Values estimated by a neural network (not first-principles results):

[ML-HSE06 + spin-orbit coupling] interface of AlAs1−xPx (x = 0.75) with Zn0.8125Cd0.1875S0.5625Se0.4375 (substrate: GaAs(001)) (remark: this method failed a lab check): band offset CBM(second layer) − CBM(first layer) = 0.1 eV
[ML-r2SCAN meta-GGA] cubic Ti3CrC4 [Pm-3m, #221]: direction-averaged coefficient of linear thermal expansion (CLTE) at 300 K = 7 ppm/K
[ML-r2SCAN+rVV10] C2H6GaCl3Te [Pbcm]: hole effective mass = 2.8 mₑ
[ML-r2SCAN meta-GGA] K3Ba5Ge4Ta4O24 [P-43m], neutral O vacancy, O-rich: defect formation energy = 4.3 eV
[ML-r2SCAN+rVV10 with HSE06 band edges] cubic CuI(110) contacted by NbP(101) (remark: this method failed a lab check): n-SBH = 1.4 eV
[an ML model of a dielectric-dependent hybrid + spin-orbit coupling] interface of YLuO3 with KNbO3 (substrate: KNbO3(001)) (remark: this method failed a lab check): band offset VBM(first layer) − VBM(second layer) = 0.2 eV
[ML-r2SCAN meta-GGA] tetragonal AgRu2Co3 [P4/mmm, #123]: predicted E_gap = 0.0 eV
[ML-r2SCAN on a learned potential's paths] rhombohedral La3Au2 [R-3, #148], migration of the La vacancy, path: the easiest: migration energy = 0.5 eV
[ML-r2SCAN meta-GGA] MoB on AlN(0001): specific interface energy γ_i = 3.0 J/m^2
[ML-r2SCAN+rVV10] Pd(111) on Mo2B(101) (CuAl2 structure) (remark: this method failed a lab check): interface separation energy = 4.6 J/m^2
[ML-r2SCAN meta-GGA] tetragonal Cu2LuGa [I-4m2, #119]: resistivity ρ at 300 K = 19 μΩ-cm
[ML-r2SCAN meta-GGA] CrMn on amorphous ZrO2 (remark: a learned potential made the glass; this method failed a lab check): effective work function = 4.2 eV
[ML-r2SCAN meta-GGA] tetragonal Ta4Cu3 [I4/mmm, #139]: plasma energy = 4.7 eV
[ML-r2SCAN+rVV10] melt-quenched amorphous MgO-Al2O3-SiO2 (29.9 mol% Al2O3 and 6.5 mol% SiO2, balance MgO) (remark: a learned potential made the glass): formation energy per atom (E_form) = -3.1 eV/atom
[ML-r2SCAN meta-GGA] a-SiO2/a-HfO2 (oxide layer: 75% Te + 25% Ti) (remark: a learned potential made the glass; this method failed a lab check; the HfO2 is largely crystalline): change in threshold voltage = -0.78 V
[ML-r2SCAN meta-GGA] SrIn2As2 [P63/mmc], Sr and In on each other's sites, charge: 0: defect formation energy E_form of a closely spaced antisite pair = 2.4 eV
[ML-DFT (PBEsol)] monoclinic NiW2O6 [P2_1/c, #14]: shear modulus μ = 92 GPa
[ML-HSE06 on a learned potential's paths] Rb3TaPoSe3 [R3m], Ta migration by the interstitial mechanism, charge: 2, path: the easiest: migration energy = 0.9 eV
[ML-r2SCAN meta-GGA] RuCu3Zn4 [P4/mmm]: bulk elastic modulus = 149 GPa
[ML-r2SCAN+rVV10] amorphous Si48Pt33Nb19 oxide (remark: a learned potential made the glass): formation energy per atom (E_form) = -2.5 eV/atom
[ML-r2SCAN meta-GGA] orthorhombic yttrium monoxide(101) surface [Pnma, #62]: E_vac − E_F = 3.0 eV
[ML-HSE06 hybrid DFT] orthorhombic Sr5Zr3F22(011) surface [P2_12_12, #18], from the bulk band edges: valence band maximum below the vacuum level = 10.0 eV
[ML-r2SCAN meta-GGA] rhombohedral FeAlGe2 [R-3m, #166]: shear modulus μ = 44 GPa
[ML-r2SCAN meta-GGA] orthorhombic Na3Zn4Si2B3O14 [P2_12_12_1, #19], at 300 K: lattice thermal conductivity without isotope scattering = 2.5 W m⁻¹ K⁻¹
[ML-r2SCAN+rVV10 with HSE06 band edges] interface between Au(001) and Na2O(110) (antifluorite structure): n-SBH = 1.6 eV
[ML-r2SCAN+rVV10 with HSE06 band edges] 1L-α-In2Se3 (tetrahedral In down) on a TiS2 electrode (remark: this method failed a lab check): n-SBH = 1.4 eV
[ML-r2SCAN meta-GGA] orthorhombic ordered Cl0.5I0.5O(101) surface [P2_12_12_1, #19]: surface energy σ = 0.1 J/m^2
[ML-r2SCAN+rVV10] melt-quenched amorphous ZnO-In2O3-GeO2 (24.7 mol% GeO2 and 23.5 mol% In2O3, balance ZnO) (remark: a learned potential made the glass): tensile modulus = 94 GPa
[ML-r2SCAN+rVV10] film of Ca3WO6(10-1) on cubic GeTe(100) (remark: this method failed a lab check): work of separation per unit area = 0.8 J/m^2
[ML-r2SCAN meta-GGA] Ta2AlC/diamond(110): specific interface energy γ_i = 3.1 J/m^2
[ML-r2SCAN with HSE06 band edges] PdTe2/Ge(111) (remark: this method failed a lab check): n-SBH = 0.6 eV
[ML-r2SCAN with HSE06 band edges] rhombohedral barium orthotellurate [R-3, #148], O self-interstitial (O_i) (remark: further charges may be stable): donor level (0/+) above E_v = 1.0 eV